Formula, Symmetry, System, Method, Result
NbNiBC, P4/nmm, (102) surface, an ML model of the study of adsorption in HSE06 (starting from r2SCAN's structures), adsorption energy of H by HSE06 -0.7 eV
TiNbAlC (titanium niobium aluminum carbide), No. 164, (0001) slab, an ML model of the study of adsorption in HSE06 (starting from r2SCAN's structures), adsorption energy of H by HSE06 -1.6 eV
Ba-Ca-Mg compound Ba5Ca4Mg, No. 123, (105) slab, ML-r2SCAN meta-GGA, adsorption energy of CO by r2SCAN -1.6 eV
ordered RhPd3Zn0.5Mg3.5, No. 227, (110) slab, an ML model of the study of adsorption in HSE06 (starting from r2SCAN's structures), adsorption energy of H by HSE06 -0.8 eV
Y2Mg7OsAu8Sn9, No. 44, (112) slab, ML-RPBE, adsorption energy of CH3 by RPBE 0.5 eV
TiN (titanium nitride), No. 225, (111) slab, ML-RPBE, adsorption energy of S by RPBE -2.7 eV
SrTc18Ge5Mo3Au5, No. 123, (101) slab, ML-r2SCAN meta-GGA, adsorption energy of H by r2SCAN -0.9 eV
Al3Ga2Fe8, Pmmm, (110) surface, ML-RPBE, adsorption energy of C by RPBE 1.8 eV
U-In-Bi compound UIn2Bi, No. 123, (111) slab, ML-RPBE, adsorption energy of Cl by RPBE -1.6 eV
BaY2As2, I4/mmm, (103) surface, ML-RPBE, adsorption energy of O by RPBE -3.0 eV
SrTc4Al2, Cmmm, (130) surface, an ML model of the study of adsorption in HSE06 (starting from r2SCAN's structures), adsorption energy of F by HSE06 -2.0 eV
AgCu2PSe4, No. 121, (001) slab, an ML model of the study of adsorption in HSE06 (starting from r2SCAN's structures), adsorption energy of H by HSE06 0.7 eV
Ti15O14N7, P-3, (0001) surface, ML-r2SCAN meta-GGA, adsorption energy of F by r2SCAN -0.7 eV
Ge11Ir5O32, Pmm2, (001) surface, an ML model of the study of adsorption in HSE06+D4 (starting from r2SCAN's structures), adsorption energy of CO by HSE06+D4 -0.8 eV
Co-Ga compound Co15Ga4, No. 44, (141) slab, ML-r2SCAN meta-GGA, adsorption energy of F by r2SCAN -0.8 eV
CrHf4N3 (chromium hafnium nitride), No. 57, (201) slab, ML-r2SCAN meta-GGA, adsorption energy of H by r2SCAN -1.3 eV
Co8Cr7, P-3m1, (11-20) surface, an ML model of the study of adsorption in HSE06+D4 (starting from r2SCAN's structures), adsorption energy of CO by HSE06+D4 -2.5 eV
Y-Mo compound Y3Mo11, No. 71, (001) slab, an ML model of the study of adsorption in HSE06+D4 (starting from r2SCAN+rVV10's structures), adsorption energy of H by HSE06+D4 -1.0 eV
Pd-Al-Sr-In compound Pd5AlSr3In, No. 123, (115) slab, ML-r2SCAN meta-GGA, adsorption energy of H by r2SCAN -0.6 eV
UB4, P-3m1, (0001) surface, ML-r2SCAN meta-GGA, adsorption energy of H by r2SCAN -0.9 eV
La14Cr14Ga3As7Ru2, No. 63, (001) slab, ML-r2SCAN meta-GGA, adsorption energy of H by r2SCAN -0.9 eV
DyBaCu, P-62m, (11-20) surface, ML-r2SCAN meta-GGA, adsorption energy of H2O by r2SCAN -0.9 eV
TiTaC2, R-3m, (0001) surface, ML-RPBE, adsorption energy of O by RPBE -1.5 eV
Zr3WC4 (zirconium tungsten carbide), No. 166, (01-18) slab, "ML-BEEF-vdW, on RPBE's structures", adsorption energy of H by BEEF-vdW -0.3 eV
Ca10Nd6PtAu6, Cmmm, (001) surface, an ML model of the study of adsorption in HSE06 (starting from r2SCAN+rVV10's structures), adsorption energy of CO by HSE06 -1.9 eV
PtInSb (platinum indium antimonide), No. 129, (101) slab, ML-RPBE, adsorption energy of CH3 by RPBE 0.9 eV
ZrCr3Ge2 (zirconium chromium germanide), No. 12, (110) slab, ML-RPBE, adsorption energy of H by RPBE -0.7 eV
Sr5Ge2Bi, No. 140, (110) slab, an ML model of the study of adsorption in HSE06 (starting from r2SCAN+rVV10's structures), adsorption energy of O by HSE06 -1.6 eV
Sc6NiSe2, P-62m, (21-30) surface, ML-RPBE, adsorption energy of OH by RPBE -2.6 eV
Y3Ag8, C2/m, (001) surface, "ML-BEEF-vdW, on RPBE's structures", adsorption energy of H by BEEF-vdW -0.3 eV
Yb6O7Se2, P-3m1, (10-12) surface, an ML model of the study of adsorption in HSE06 (starting from r2SCAN+rVV10's structures), adsorption energy of H by HSE06 -1.0 eV
Ba-Sr-Ca compound BaSr12Ca6, No. 164, (01-17) slab, ML-RPBE, adsorption energy of H by RPBE -0.6 eV